# Approximate values from a learned model for known or invented materials

With ML-DFT-r2SCAN, we obtain for the dilute limit of Rh doping in fcc silver a solution energy referenced to the solute's elemental chemical potential of 0.75 eV. Calculations on the dilute limit of Ge doping in Y (yttrium) (Im-3m) with ML-DFT-r2SCAN yield a solution energy referenced to the solute's elemental chemical potential of -1.35 eV. With ML-DFT-r2SCAN, we obtain for the dilute limit of Sn doping in W (tungsten) (Im-3m) a solution energy referenced to the solute's elemental chemical potential of 1.84 eV. Calculations on the dilute limit of As doping in fcc indium with ML-DFT-r2SCAN yield a solution energy referenced to the solute's elemental chemical potential of 0.46 eV.